ordered BaSnTe1.5S1.5 (C2) by ML-r²SCAN+rVV10 → volume per atom 33.8 Å^3/atom